Estimates for ideal, clean interfaces

P63/mcm Hf5Ge3(10-10) on P42/mnm RuO2(100) by surrogate r2SCAN+rVV10 => separation work 5.52 J/m²
P42/mnm SnO2(100) on Fm-3m LiI(100) by surrogate r2SCAN+rVV10 => separation work 0.42 J/m²
hexagonal LaGa₂ (101̄2) covered by hexagonal Hf₃Al₃C₅ (0001) by surrogate r2SCAN+rVV10 => separation work 2.26 J/m²
orthorhombic LaInO₃ (110) covered by hexagonal Ti₂GaN (0001) by surrogate r2SCAN+rVV10 (remark: this method failed a lab check: work of separation) => separation work 3.93 J/m²
orthorhombic Ca₂Sn (001) covered by cubic LaZn (100) by surrogate r2SCAN+rVV10 (remark: this method failed a lab check: work of separation) => separation work 1.43 J/m²
orthorhombic NaAlF₄ (010) covered by monoclinic BaBiO₃ (111) by surrogate r2SCAN+rVV10 => separation work 0.57 J/m²
hexagonal Y₅Si₃ (0001) covered by hexagonal NbGe₂ (0001) by surrogate r2SCAN+rVV10 => separation work 2.68 J/m²
monoclinic HfS₃ (001) covered by orthorhombic MoO₃ (100) by surrogate r2SCAN+rVV10 => separation work 0.24 J/m²